Estimates for ideal, clean interfaces

ML-estimated r2SCAN+rVV10 predicts that Pnnm InS(100) on P-4m2 InGaAs2(100) [zincblende (110)] has a work of interfacial separation of 0.8 J/m2.